Machine-learning estimates for materials that may not exist (not first-principles results):

[ML-r2SCAN+rVV10] (100)-oriented Be4Sb2S surface (P42/nmc): surface energy = 0.61 J/m2
[ML-r2SCAN+rVV10] SrIn2AlSe4 (I222): plasma frequency = 2.15 eV
[ML-r2SCAN] amorphous ZrO2 covered by largely disordered Al3Cd (remark: a learned potential made the glass): unrelaxed work of separation = 2.10 J/m²
[ML-HSE06 with spin–orbit coupling] In0.3125Ga0.6875As0.3125Sb0.6875/AlAs0.3125Sb0.6875 interface (substrate: InAs(001)) (remark: this method failed a lab check): hole barrier from the first layer into the second = 0.45 eV
[ML-r2SCAN+U] Cu4FeTiO6 (C2/m) (remark: without LO-TO splitting): highest zone-center phonon frequency = 718 cm-1
[ML-r2SCAN+rVV10] amorphous Zr62Sc21Hf9Ta8 oxide (remark: a learned potential made the glass): Young's modulus = 138 GPa
[ML-r2SCAN with HSE06 band edges] Ag3In2GaSe6 (C2), In on Ag's site, in the growth that favours it most (remark: further charges may be stable): formation energy with Fermi level in mid gap = 0.38 eV
[ML-HSE06] Lu2O2Te (I4/mmm), point defect V_Te (remark: further charges may be stable): transition level above valence band (+1/0) = 1.42 eV
[ML-r2SCAN+rVV10] rhombohedral NiTiO3(0001) on a cubic TiC(100) substrate, lattice match 2 (remark: this method failed a lab check): work of separation = 1.45 J/m²
[ML-r2SCAN with HSE06 band edges] ScIr2/6H-SiC(0001) metal-semiconductor junction (remark: this method failed a lab check): electron barrier = 1.15 eV
[ML-HSE06] K6Mg5Sn6O20 (P63mc): estimated band gap = 3.89 eV
[ML-r2SCAN] ScAl3HgPd2Au3 (P3m1): phonon-limited resistivity at 300 K = 15.6 μΩ cm
[ML-r2SCAN] lead molybdate (PbMoO4) (P-1): bulk modulus = 49.0 GPa
[ML-r2SCAN+rVV10 on a learned potential's paths] B (R-3m), B migration by the vacancy mechanism, path: the easiest: migration barrier = 1.58 eV
[ML-r2SCAN] TbPt4Ag (Cmmm): shear modulus = 66 GPa
[ML-r2SCAN+rVV10] CsPrSe2 (R-3m): mean electron effective mass = 0.49 m_e
[ML-r2SCAN] KNpO4 (P21/c) (remark: without LO-TO splitting): highest zone-center phonon frequency = 840 cm-1
[ML-r2SCAN+rVV10 with HSE06 band edges] Au3NbTe4 (P-43m), point defect W_Nb (remark: further charges may be stable): transition level above valence band (+1/0) = 0.93 eV
[ML-r2SCAN] K4MgBi2 (I4/mcm): shear modulus = 7.3 GPa
[ML-r2SCAN+rVV10] rhombohedral CaPdF6(11-20) on a tetragonal CuAl2(101) substrate (remark: this method failed a lab check): work of separation = 4.94 J/m²
[ML-r2SCAN+U and HSE06] Al2V2O7 (C2/c): static dielectric constant = 12.2
[ML-HSE06] (010)-oriented C2H6O6P2Ir surface (P21/c), from the bulk band edges: ionization energy = 5.91 eV
[ML-HSE06] a-Si0.62Y0.24La0.14O1.08N0.49 (remark: a learned potential made the glass): estimated gap with tail states = 4.47 eV
[ML-r2SCAN+rVV10 on a learned potential's paths] PtSe2Cl2 (Cm), Cl interstitial migration, ion charge: -1, path: the easiest: migration barrier = 0.52 eV
[ML-r2SCAN] Hf2(PO4)2(TeO4) (Cc): hole mass = 5.6 m_e
[ML-r2SCAN+rVV10] TiAl(101) on Cu2O(111) (cuprite structure) (remark: this method failed a lab check): work of separation = 3.43 J/m²
[ML-r2SCAN] Ir5ZnSn2B2 (P4/mbm), paired Sn-on-Zn and Zn-on-Sn antisites, charge: 0: energy to exchange two nearby atoms = 0.52 eV
[ML-r2SCAN+rVV10 with HSE06 band edges] Al3Sc(111) on WO3(−101) (monoclinic tungsten trioxide type): electron barrier = -0.13 eV
[ML-r2SCAN+rVV10 with HSE06 band edges] tetragonal InGaP2(112) [zincblende (110)] on top of tetragonal SnO2(100): valence offset (film less substrate) = 2.82 eV
[ML-r2SCAN] TlBi15O8Br32 (P1): electronic permittivity by r2SCAN = 5.34
[ML-r2SCAN+rVV10] Pu2C3-type Y2C3(100) on a fcc Cu(111) substrate, lattice match 3 (remark: this method failed a lab check): work of separation = 2.10 J/m²
[ML-HSE06 with spin–orbit coupling] In0.1875Al0.125Ga0.6875As/InP interface (substrate: GaAs(001)) (remark: this method failed a lab check): hole barrier from the first layer into the second = 0.30 eV